Values estimated by a neural network for materials that may not exist (not simulated directly):

ML-r2SCAN+rVV10 gives Ag4CdCl8 [P-1] a magnetization M of 0.003 Bohr magnetons per atom.